Predictions of a model fitted to DFT for known or invented materials

formula & symmetry & theory & minimum plasma energy ħω_p [eV] \\
\hline
Au4Ir2La8Mg3Rh3 & Pnma & ML-r2SCAN meta-GGA & 1.72 \\
Nb2PtSn & P4/mmm & ML-r2SCAN meta-GGA & 3.96 \\
In6LaSr5 & Cmmm & ML-r2SCAN meta-GGA & 3.66 \\
Co2MoTi3 & Cmmm & ML-r2SCAN meta-GGA & 3.22 \\
CuGa2Sc & C2/c & ML-r2SCAN meta-GGA & 3.63 \\
Ca5N2Zn & I4/mcm & ML-r2SCAN meta-GGA & 1.18 \\
Ca8Ta & I4/mmm & ML-r2SCAN meta-GGA & 1.79 \\
PtRh2Zn3Zr3 & P-62m & ML-r2SCAN meta-GGA & 3.02 \\
AuPtY2 & P4/mmm & ML-r2SCAN meta-GGA & 5.96 \\
Al5CuPd6 & Immm & ML-r2SCAN meta-GGA & 6.68 \\
Rh6CoTe2 & Amm2 & ML-r²SCAN+rVV10 & 1.82 \\
Au2In7Th3 & R-3m & ML-r2SCAN meta-GGA & 2.75 \\
Ni3Pt3Ta2 & Pmmm & ML-r2SCAN meta-GGA & 2.77 \\
CaPt & Pbcm & ML-r2SCAN meta-GGA & 1.59 \\
Bi4Hf6K2PSi4 & Pmmm & ML-r2SCAN meta-GGA & 0.76 \\
LaGaPd3Rh & P-4m2 & ML-r2SCAN meta-GGA & 3.07 \\